Estimated by a model fitted to DFT

We ran ML-r2SCAN+rVV10 on a hexagonal NdGa₂ (0001)/t-ZrO₂ (100) stack (remark: this method failed a lab check: work of separation) and found that its work per unit area to separate the interface into two free surfaces is 1.77 J m⁻².

We ran ML-r2SCAN+rVV10 on a tetragonal PdHg (101)/tetragonal TaP (101) stack and found that its work per unit area to separate the interface into two free surfaces is 2.39 J m⁻².

We ran ML-r2SCAN+rVV10 on Im-3m Nb(100) on F-43m CuBr(110) (remark: this method failed a lab check: work of separation) and found that its work per unit area to separate the interface into two free surfaces is 2.28 J m⁻².

We ran ML-r2SCAN+rVV10 on a CrSi2-type TaGe₂ (101̄0)/cubic RuSi (110) stack (remark: this method failed a lab check: work of separation) and found that its work per unit area to separate the interface into two free surfaces is 3.47 J m⁻².